formula	symmetry	theory	result
Y6Ge2AsTe3	C2/m, monoclinic	ML-DFT (r2SCAN)	intraband plasma frequency 2.94 eV
Hf3SiN	Cmcm, orthorhombic	an ML model of the bands' velocities (r²SCAN, with PBEsol's spin-orbit correction)	r2SCAN plasma frequency 3.44 eV
YTh2CN2	P-3m1	ML-DFT (r2SCAN)	intraband plasma frequency 4.12 eV
Hf4CuS8	R-3m, rhombohedral	ML-r²SCAN+rVV10	intraband plasma frequency 2.66 eV
PtPd2Fe	P4/mmm, tetragonal	ML-DFT (r2SCAN)	intraband plasma frequency 5.89 eV
Ni5Zn3B2	P4/mbm	ML-DFT (r2SCAN)	intraband plasma frequency 3.91 eV
PtV6Si	Pm-3, cubic	ML-DFT (r2SCAN)	intraband plasma frequency 2.58 eV
Ca4O3	P4/nmm, tetragonal	ML-DFT (r2SCAN)	intraband plasma frequency 2.31 eV
Re2V13	I4/mmm, tetragonal	ML-DFT (r2SCAN)	intraband plasma frequency 5.41 eV
Ir2Sr2Ge	Immm, orthorhombic	ML-DFT (r2SCAN)	intraband plasma frequency 4.18 eV
Au2Pt2PdCu3	Immm, orthorhombic	ML-DFT (r2SCAN)	intraband plasma frequency 5.56 eV
Mn5NbTi4	P4/mmm, tetragonal	ML-DFT (r2SCAN)	intraband plasma frequency 4.35 eV